Estimated by a model fitted to DFT

Formula  Method  Remark  Work of separation [J m-2]
Zr (10-10) on a Cr₂O₃ (01-12) substrate  surrogate r2SCAN+rVV10  this method failed a lab check: work of separation  4.06
TbZn (110) on a ZrSi₂ (001) substrate  surrogate r2SCAN+rVV10  -  2.6